A fitted model's guesses for materials that may not exist:

| Formula | Space group | Functional | Result |
|---|---|---|---|
| RbCaBr3 (rubidium calcium bromide) | P63/mmc | ML-DFT-HSE06 | electronic dielectric constant 2.8 |
| EuAg2SiS4 | I222 | ML-HSEsol | electronic dielectric constant 5.7 |
| SrMgBe4As4 (strontium magnesium beryllium arsenide) | P-3m1 | ML-r2SCANh | electronic dielectric constant 9 |
| SnSbO4 | Cm | ML-DFT-r2SCAN | electronic dielectric constant 4.9 |
| Y3Ga5O12 (yttrium gallium oxide) | Ia-3d | ML-DFT-r2SCAN | ε_elec from r2SCAN 3.8 |
| ZnNi(CN)4 | P42/mcm | ML-DFT-HSE06 | electronic dielectric constant 2.4 |
| ZnPdScF7 (zinc palladium scandium fluoride) | Pmmm | ML-DFT-HSE06 | electronic dielectric constant 2.4 |
| Rb8Sn3PtF20 | C2/m | ML-DFT-HSE06 | electronic dielectric constant 2.1 |
| Be6SeS5 | C2/m | ML-DFT-r2SCAN | electronic dielectric constant 5.4 |
| C6H12Cl2GeSe2 | Cmc21 | ML-DFT-HSE06 | electronic dielectric constant 3.4 |
| Er2Si2O7 | Fd-3m | ML-DFT-r2SCAN | ε_elec from r2SCAN 3.8 |
| AgCrS2 | R-3m | ML-r2SCAN+U and HSE06 | electronic dielectric constant 7.6 |
| C2Te5O13 | P-1 | ML-r2SCAN and r2SCAN+rVV10 | electronic dielectric constant 4.5 |
| Sr8Zn3CdSe9S2 | P1 | ML-HSEsol | electronic dielectric constant 5.4 |
| SrAl2Te4 | I422 | ML-DFT-HSE06 | electronic dielectric constant 6.6 |
| LiBa6ScTe4S6 | P4122 | ML-DFT-r2SCAN | ε_elec from r2SCAN 6.2 |